Rough figures, taken from calculations and perturbed at random

Q: What does approximate HSE06 give for the 1NN complex of a single H interstitial with In at a site normally held by Hf in monoclinic HfO2?
A: The fixed-charge binding energy (q = -2) is -0.47 eV.